Learned estimates of DFT results for possibly hypothetical materials.

ML-r2SCAN meta-GGA gives a MnSi electrode on HfO₂, with 4.5 O/nm² at the interface (remark: a learned potential made the glass) a unrelaxed work of separation of 2.83 J/m². ML-r2SCAN meta-GGA predicts that a Bi₃In electrode on ZrO₂ (remark: a learned potential made the glass) has a unrelaxed work of separation of 0.33 J/m². ML-r2SCAN meta-GGA predicts that a crystalline CdNb electrode on ZrO₂, with 7 O/nm² at the interface (remark: a learned potential made the glass) has a unrelaxed work of separation of 2.92 J/m². ML-r2SCAN meta-GGA predicts that a crystalline NbRe electrode on Al₂O₃ (remark: a learned potential made the glass) has a unrelaxed work of separation of 2.92 J/m². ML-r2SCAN meta-GGA gives a crystalline Tc₃Pt electrode on ZrO₂, with 7 O/nm² at the interface (remark: a learned potential made the glass) a unrelaxed work of separation of 2.35 J/m². ML-r2SCAN meta-GGA gives a Ti₃Fe electrode on ZrO₂, with 7 O/nm² at the interface (remark: a learned potential made the glass) a unrelaxed work of separation of 3.74 J/m². ML-r2SCAN meta-GGA gives a Re₃Zr electrode on Al₂O₃ (remark: a learned potential made the glass) a unrelaxed work of separation of 2.88 J/m². ML-r2SCAN meta-GGA predicts that HfAu on amorphous SiO2 (remark: a learned potential made the glass) has a unrelaxed work of separation of 1.44 J/m².